Estimates from a network trained on simulations for known or invented materials (not calculations).

compound, symmetry, theory, shear modulus [GPa]
Ag3AsP2Xe6Cl30, P-1, ML-r2SCAN+rVV10, 5.4
BeAl2OSb2, Cmc2_1, ML-r2SCAN meta-GGA, 34.3
BiGaO4, P-3m1, ML-r2SCAN meta-GGA, 38.3
La4BiSi3, R-3m, ML-r2SCAN meta-GGA, 29.8
SrPtSb, P-6m2, ML-r2SCAN meta-GGA, 27.4
La3Mg7Mn3Al2, Pmma, ML-r2SCAN+rVV10, 30.6
Mn2HfS6, C2/m, ML-r2SCAN+rVV10, 22.6
Pt4Ge8P, Pm-3m, ML-r2SCAN meta-GGA, 26.7
Cs2CoCl5, P4/mmm, ML-r2SCAN+U, 7.3
Zr8C7, P4_332, ML-r2SCAN meta-GGA, 150
Sr2La4O12·6H2O, P-1, ML-r2SCAN meta-GGA, 20.4
Zr2BC, Cmcm, ML-r2SCAN meta-GGA, 143